# Predictions of a model fitted to DFT for materials that may not exist (not calculations)

compound, space group, method, estimated E_g [eV]
Li2CaHgB6Si6O24, "P-3, trigonal", ML-DFT (r2SCAN), 3.76